Predictions of a model fitted to DFT for materials that may not exist:

We ran ML-HSE06 with spin–orbit coupling on an Al$_{0.625}$Ga$_{0.375}$As$_{0.6875}$P$_{0.3125}$/MgS heterostructure grown on ZnS$_{0.0625}$Se$_{0.9375}$(001) (remark: this method failed a lab check) and found that its CBO (second layer − the first layer) is 0.2 eV.

We ran ML-HSE06 with spin–orbit coupling on an In$_{0.4375}$Al$_{0.5625}$As$_{0.25}$P$_{0.75}$/InP heterostructure grown on InAs(001) (remark: this method failed a lab check) and found that its CBO (second layer − the first layer) is -0.3 eV.

We ran ML-HSE06 with spin–orbit coupling on an AlAs$_{0.4375}$P$_{0.5625}$/Al$_{0.8125}$Ga$_{0.1875}$As heterostructure grown on MgS(001) (remark: this method failed a lab check) and found that its CBO (second layer − the first layer) is 0.3 eV.

When an InAs/Si$_{0.78125}$Ge$_{0.125}$Sn$_{0.09375}$ heterostructure grown on GaAs(001) is calculated with ML-HSE06 with spin–orbit coupling (remark: this method failed a lab check), the CBO (second layer − the first layer) is 0.3 eV.

We ran ML-HSE06 with spin–orbit coupling on In0.4375Al0.3125Ga0.25P/In0.5Al0.5As0.5625P0.4375 on In0.125Al0.875P(110) (remark: this method failed a lab check) and found that its CBO (second layer − the first layer) is -0.2 eV.

We ran ML-HSE06 with spin–orbit coupling on a GaAs$_{0.5625}$Sb$_{0.4375}$/In$_{0.625}$Ga$_{0.375}$P heterostructure grown on GaAs(110) (remark: this method failed a lab check) and found that its CBO (second layer − the first layer) is 0.0 eV.

When Si0.5625Ge0.4375/Al0.5625Ga0.4375As0.8125P0.1875 on Ge(001) is calculated with ML-HSE06 with spin–orbit coupling (remark: this method failed a lab check), the CBO (second layer − the first layer) is 0.4 eV.

We ran ML-HSE06 with spin–orbit coupling on Al0.8125Ga0.1875As/Al0.0625Ga0.9375As on GaP0.625Sb0.375(001) (remark: this method failed a lab check) and found that its CBO (second layer − the first layer) is -0.2 eV.

We ran ML-HSE06 with spin–orbit coupling on a Si$_{0.28125}$Ge$_{0.71875}$/AlAs heterostructure grown on Ge(110) (remark: this method failed a lab check) and found that its CBO (second layer − the first layer) is 0.0 eV.

We ran ML-HSE06 with spin–orbit coupling on a Si$_{0.34375}$Ge$_{0.65625}$/Al$_{0.875}$Ga$_{0.125}$As$_{0.4375}$P$_{0.5625}$ heterostructure grown on Ge(001) (remark: this method failed a lab check) and found that its CBO (second layer − the first layer) is -0.1 eV.

When an In$_{0.6875}$Ga$_{0.3125}$As/In$_{0.5625}$Al$_{0.4375}$As heterostructure grown on In$_{0.375}$Ga$_{0.625}$As(001) is calculated with ML-HSE06 with spin–orbit coupling (remark: this method failed a lab check), the CBO (second layer − the first layer) is 0.5 eV.

When an In$_{0.8125}$Al$_{0.1875}$P/Ge heterostructure grown on CdS(001) is calculated with ML-HSE06 with spin–orbit coupling (remark: this method failed a lab check), the CBO (second layer − the first layer) is -0.3 eV.

We ran ML-HSE06 with spin–orbit coupling on a GaSb/Al$_{0.375}$Ga$_{0.625}$As$_{0.8125}$P$_{0.1875}$ heterostructure grown on GaSb(001) (remark: this method failed a lab check) and found that its CBO (second layer − the first layer) is -0.3 eV.

When an In$_{0.5}$Ga$_{0.5}$As/In$_{0.0625}$Al$_{0.9375}$As heterostructure grown on In$_{0.25}$Ga$_{0.75}$As(110) is calculated with ML-HSE06 with spin–orbit coupling (remark: this method failed a lab check), the CBO (second layer − the first layer) is 0.6 eV.

We ran ML-HSE06 with spin–orbit coupling on an In$_{0.625}$Al$_{0.1875}$Ga$_{0.1875}$As/AlAs heterostructure grown on InP(001) (remark: this method failed a lab check) and found that its CBO (second layer − the first layer) is 0.5 eV.

When an In$_{0.375}$Ga$_{0.625}$As$_{0.8125}$Sb$_{0.1875}$/In$_{0.125}$Al$_{0.875}$Sb heterostructure grown on GaSb(001) is calculated with ML-HSE06 with spin–orbit coupling (remark: this method failed a lab check), the CBO (second layer − the first layer) is 1.2 eV.

We ran ML-HSE06 with spin–orbit coupling on a CdS/In$_{0.5}$Al$_{0.3125}$Ga$_{0.1875}$P heterostructure grown on GaSb(001) (remark: this method failed a lab check) and found that its CBO (second layer − the first layer) is 0.5 eV.

We ran ML-HSE06 with spin–orbit coupling on a GaAs$_{0.8125}$Sb$_{0.1875}$/GaAs$_{0.75}$P$_{0.25}$ heterostructure grown on GaAs(001) (remark: this method failed a lab check) and found that its CBO (second layer − the first layer) is 0.1 eV.

When a MgS/InAs$_{0.5}$P$_{0.5}$ heterostructure grown on In$_{0.25}$Ga$_{0.75}$As(001) is calculated with ML-HSE06 with spin–orbit coupling (remark: this method failed a lab check), the CBO (second layer − the first layer) is -1.0 eV.

When Al0.75Ga0.25As/Zn0.1875Mg0.8125S on GaAs(110) is calculated with ML-HSE06 with spin–orbit coupling (remark: this method failed a lab check), the CBO (second layer − the first layer) is 0.0 eV.

When an In$_{0.8125}$Ga$_{0.1875}$As/Al$_{0.25}$Ga$_{0.75}$Sb heterostructure grown on GaAs(001) is calculated with ML-HSE06 with spin–orbit coupling (remark: this method failed a lab check), the CBO (second layer − the first layer) is 0.7 eV.

We ran ML-HSE06 with spin–orbit coupling on a Hg$_{0.0625}$Zn$_{0.125}$Cd$_{0.8125}$S$_{0.5}$Se$_{0.1875}$Te$_{0.3125}$/In$_{0.625}$Ga$_{0.375}$As$_{0.625}$P$_{0.375}$ heterostructure grown on MgSe$_{0.3125}$Te$_{0.6875}$(001) (remark: this method failed a lab check) and found that its CBO (second layer − the first layer) is -0.3 eV.

We ran ML-HSE06 with spin–orbit coupling on an In$_{0.5}$Al$_{0.3125}$Ga$_{0.1875}$As/In$_{0.25}$Ga$_{0.75}$As heterostructure grown on GaAs(001) (remark: this method failed a lab check) and found that its CBO (second layer − the first layer) is -0.2 eV.

We ran ML-HSE06 with spin–orbit coupling on an Al$_{0.75}$Ga$_{0.25}$N/In$_{0.0625}$Al$_{0.0625}$Ga$_{0.875}$N heterostructure grown on GaN(0001) (remark: this method failed a lab check) and found that its CBO (second layer − the first layer) is -1.0 eV.

We ran ML-HSE06 with spin–orbit coupling on In0.875Ga0.125As/In0.25Ga0.75As0.5625Sb0.4375 on InP(001) (remark: this method failed a lab check) and found that its CBO (second layer − the first layer) is 0.5 eV.

When CdS0.5625Te0.4375/In0.3125Al0.375Ga0.3125As0.6875Sb0.3125 on GaSb(001) is calculated with ML-HSE06 with spin–orbit coupling (remark: this method failed a lab check), the CBO (second layer − the first layer) is 0.1 eV.

When an In$_{0.9375}$Ga$_{0.0625}$As/In$_{0.0625}$Ga$_{0.9375}$Sb heterostructure grown on Si$_{0.75}$Ge$_{0.25}$(001) is calculated with ML-HSE06 with spin–orbit coupling (remark: this method failed a lab check), the CBO (second layer − the first layer) is 0.6 eV.

When a Zn$_{0.25}$Mg$_{0.75}$S$_{0.4375}$Te$_{0.5625}$/MgSe$_{0.8125}$Te$_{0.1875}$ heterostructure grown on ZnTe(001) is calculated with ML-HSE06 with spin–orbit coupling (remark: this method failed a lab check), the CBO (second layer − the first layer) is -0.1 eV.

When an InAs$_{0.0625}$P$_{0.9375}$/In$_{0.5625}$Al$_{0.4375}$As$_{0.625}$P$_{0.375}$ heterostructure grown on GaAs$_{0.0625}$Sb$_{0.9375}$(001) is calculated with ML-HSE06 with spin–orbit coupling (remark: this method failed a lab check), the CBO (second layer − the first layer) is 0.3 eV.

We ran ML-HSE06 with spin–orbit coupling on a ZnSe/Zn$_{0.0625}$Mg$_{0.9375}$S heterostructure grown on InP(001) (remark: this method failed a lab check) and found that its CBO (second layer − the first layer) is 0.7 eV.

When Hg0.125Zn0.875Te/AlAs0.5625Sb0.4375 on InAs(001) is calculated with ML-HSE06 with spin–orbit coupling (remark: this method failed a lab check), the CBO (second layer − the first layer) is -0.2 eV.

When an In$_{0.25}$Ga$_{0.75}$Sb/In$_{0.8125}$Ga$_{0.1875}$P heterostructure grown on GaSb(001) is calculated with ML-HSE06 with spin–orbit coupling (remark: this method failed a lab check), the CBO (second layer − the first layer) is -0.4 eV.